Machine-learning estimates, not calculations

Within ML-estimated HSE06 hybrid DFT, Si on Y's site next to interstitial Co in cubic Y2O3 (Ia-3) (remark: shallow levels aren't counted) is found to have a transition level above valence band (+3/+2) of 2.18 eV. Within estimated HSE06 hybrid DFT, a Zr atom occupying an Al lattice site next to a Cl interstitial (Zr_Al–Clᵢ) in aluminum nitride (remark: shallow levels aren't counted) is found to have a transition level above valence band (+2/+1) of 2.36 eV. Within estimated HSE06 hybrid DFT, Ba on Zr's site next to Ca on Zr's site in monoclinic ZrO2 (P21/c) (remark: shallow levels aren't counted) is found to have a transition level above valence band (0/-2) of 1.53 eV. Within estimated HSE06 hybrid DFT, a Be atom occupying a Mo lattice site next to a N atom occupying a S lattice site (Be_Mo–N_S) in 2H-molybdenum disulphide (P6₃/mmc, hexagonal) (remark: shallow levels aren't counted) is found to have a transition level above valence band (0/-1) of 0.17 eV. Within surrogate HSE06 hybrid DFT, a Se atom occupying an O lattice site next to an Y atom occupying a Hf lattice site (Se_O–Y_Hf) in polar orthorhombic hafnia (Pca2₁, orthorhombic) (remark: shallow levels aren't counted) is found to have a transition level above valence band (+5/+3) of 0.82 eV. Within ML-predicted HSE06 hybrid DFT, a Ca atom occupying a C lattice site next to a native C interstitial (Ca_C–Cᵢ) in 4H-silicon carbide (remark: shallow levels aren't counted) is found to have a transition level above valence band (+1/0) of 1.52 eV. A Te atom occupying an O lattice site next to a H interstitial (Te_O–Hᵢ) in α-aluminum oxide (R3̄c, rhombohedral) was studied in ML-HSE06 hybrid DFT (remark: shallow levels aren't counted), where its transition level above valence band (+2/+1) equals 1.52 eV. Within ML-predicted HSE06 hybrid DFT, S on O's site next to interstitial Fe in rutile GeO2 (P42/mnm) (remark: shallow levels aren't counted) is found to have a transition level above valence band (+1/0) of 3.46 eV. A Cl atom occupying a N lattice site next to a N vacancy (Cl_N–V_N) in gallium nitride was studied in surrogate HSE06 hybrid DFT (remark: shallow levels aren't counted), where its transition level above valence band (+1/0) equals 3.13 eV. Within estimated HSE06 hybrid DFT, B on W's site next to Mo on W's site in 2H-WS2 (P63/mmc) (remark: shallow levels aren't counted) is found to have a transition level above valence band (0/-1) of 0.21 eV. Within ML-predicted HSE06 hybrid DFT, Se on C's site next to interstitial C in C (Fd-3m) (remark: shallow levels aren't counted) is found to have a transition level above valence band (+2/+1) of 0.54 eV. Within ML-estimated HSE06 hybrid DFT, an I atom occupying an O lattice site next to an Y atom occupying a Si lattice site (I_O–Y_Si) in zircon-type hafnium silicate (remark: shallow levels aren't counted) is found to have a transition level above valence band (0/-2) of 6.16 eV.